| Compound | Symmetry | System | Method | Remark | Result |
|---|---|---|---|---|---|
| monoclinic Na2ZrS3 | C2/m | (10-1)-oriented surface | ML-r²SCAN | - | E_vac − E_VBM 5.64 eV |
| hexagonal MoSe2(0001) with a monoclinic BaBiO3(111) overlayer | - | - | ML-r²SCAN+rVV10 with HSE06 band edges | - | valence-band offset (film minus the substrate) 0.21 eV |
| orthorhombic IrMo2O8 | Pmn21 | neutral V_{O} defect, O-rich chemical potentials | ML-r²SCAN | - | formation energy 2.31 eV |
| cubic Gd2Ga7As5Se3S4 | P213 | - | ML-r²SCAN+rVV10 | - | enthalpy of formation -0.87 eV atom⁻¹ |
| YPt2/N-terminated diamond(100) Schottky junction | - | - | ML-r²SCAN with HSE06 band edges | this method failed a lab check | n-type Schottky barrier height 3.56 eV |
| trigonal KNaCuF6 | P312 | (21-31)-oriented surface | ML-r²SCAN+rVV10 | - | E_vac − E_VBM 8.24 eV |
| AlxGa1−xSb (x = 0.6875)/In0.875Ga0.125P0.4375Sb0.5625 heterojunction (substrate: InAs(110)) | - | - | ML-HSE06 + SOC | this method failed a lab check | valence-band offset (first layer minus the second layer) -0.01 eV |
| CdTe/Zn0.0625Cd0.9375Se0.125Te0.875 heterojunction (substrate: GaSb(001)) | - | - | ML-HSE06 + SOC | this method failed a lab check | valence-band offset (first layer minus the second layer) 0.09 eV |
| GaAs1−xSbx (x = 0.375)/InxGa1−xAs (x = 0.125) heterojunction (substrate: GaSb(001)) | - | - | ML-HSE06 + SOC | this method failed a lab check | valence-band offset (first layer minus the second layer) 0.15 eV |
| Nb3Pt in contact with a-ZrO2 | - | - | ML-r²SCAN | a learned potential made the glass; this method failed a lab check | effective work function 3.98 eV |
| P6/mmm TaB2(0001) on P42/nmc ZrO2(101) | - | - | ML-r²SCAN+rVV10 | this method failed a lab check | W_sep 2.26 J/m^2 |
| trigonal V12MoP3 | P3m1 | - | ML-r²SCAN | - | B0 215 GPa |
| tetragonal InNiPdSi2 | I-4m2 | - | ML-r²SCAN | - | free-carrier plasma frequency 5.70 eV |
| tetragonal CuScSe2 | I-42d | (101)-oriented surface | ML-r²SCAN+rVV10 | - | E_vac − E_VBM 5.38 eV |
| tetragonal YNiRuP2 | I-4m2 | - | ML-r²SCAN | - | free-carrier plasma frequency 3.84 eV |
| Fe(110)–phosphorene monolayer interface | - | - | ML-r²SCAN+rVV10 with HSE06 band edges | this method failed a lab check | n-type Schottky barrier height 0.60 eV |